film of bcc W (100) on Fe3Al2Si4 (021), coincidence cell 3 by ML-r²SCAN+rVV10 (remark: this method failed a lab check) => ideal work of separation (W_sep) 5.18 J m⁻²
film of Mg3Sb2 (0001) on ZnCr2O4 (100) by ML-r²SCAN+rVV10 (remark: this method failed a lab check) => ideal work of separation (W_sep) 2.12 J m⁻²